# Surrogate-model predictions

Calculations on Ca12Mg4Al3Pt4 (P4/mmm) with ML-r²SCAN yield a resistivity at 300 K of 41.0 μΩ cm.
Calculations on SmThC (P3m1) with ML-r²SCAN yield a resistivity at 300 K of 55 μΩ cm.